Machine-learning estimates, not calculations

Crystal & Space group & Case & Method & Remark & Result \\
\hline
wurtzite GaN & P63mc & substitutional Sc on the Ga sublattice paired with Ta in place of one Ga atom & estimated HSE06 & shallow levels aren't counted & ε(+2/+1) referenced to the valence band edge 2.44 eV \\
InP & - & Bi in interstitial configuration in the +3 charge state, zinc-blende & ML-predicted r2SCAN & - & rate-limiting migration barrier 1.46 eV \\
β-Ga2O3 & - & Cl at an interstitial site next to Fe occupying one Ga site & ML-predicted HSE06 & - & binding energy (positive if they attract) (Fe_Ga(0) + Cl_i(0) → Fe_Ga–Cl_i(0)) 0.41 eV \\
silicon & - & Se_Si-Li_i pair & ML-HSE06 & shallow levels aren't counted & charge transition level (+2/+1) below the conduction band minimum 0.96 eV \\
hexagonal BN & - & C-on-B substitution complexed with a vanadium interstitial & ML-predicted HSE06 & shallow levels aren't counted & transition level above valence band (-1/-2) 5.32 eV \\
rutile (TiO2) & - & nearest-neighbor pair of sulfur on the oxygen site and a fluorine atom occupying an oxygen site & estimated HSE06 & - & equilibrium binding energy at the host's own trapped hole's level -0.84 eV \\
monoclinic ZrO2 & - & substitutional carbon on the zirconium sublattice next to an extra, interstitial oxygen atom & ML-HSE06 & shallow levels aren't counted & transition level above valence band (+3/+2) 0.49 eV \\
c-BAs & - & Al_B-Se_As complex & ML-estimated HSE06 & - & charge-neutral pair binding energy 0.29 eV \\
cubic Sc2O3 & Ia-3 & 1NN complex of K occupying one Sc site with the Si_Sc substitutional defect & ML-predicted HSE06 & shallow levels aren't counted & (+1/-1) level measured from the valence band maximum 1.44 eV \\
GaSb & F-43m & +1 state of interstitial N, zinc-blende & ML-estimated r2SCAN & - & diffusion barrier 0.75 eV \\
zircon-type ZrSiO4 & - & nearest-neighbor pair of Zn at a Zr site and Mg replacing a Si atom & surrogate HSE06 & - & energy released by the reaction Mg_Si(0) + Zn_Zr(-1) → Mg_Si–Zn_Zr(-1) 1.33 eV \\
C & Fd-3m & first-neighbour pair formed by one O atom in place of a host C atom and interstitial Co & estimated HSE06 & shallow levels aren't counted & transition level for 0/-1 relative to the VBM 3.16 eV \\
2H-WSe2 & - & C on Se's site next to Li on W's site & ML-predicted HSE06 & - & E_B (neutral) 1.18 eV \\
SiC & - & In on the Si site paired with a Si vacancy with charge 0, 4H & estimated r2SCAN & - & long-range migration barrier 5.84 eV \\
zinc-blende AlAs & - & C on Al moving with a neighbouring V_Al carrying total charge -2 & surrogate r2SCAN & - & activation energy for migration 2.58 eV \\
zinc-blende GaAs & F-43m & nearest-neighbour pair of substitutional Te on the As site and Sr on the Ga sublattice & ML-predicted HSE06 & - & charge-conserving binding energy for Sr_Ga(-1) + Te_As(+1) → Sr_Ga–Te_As(0) 0.43 eV \\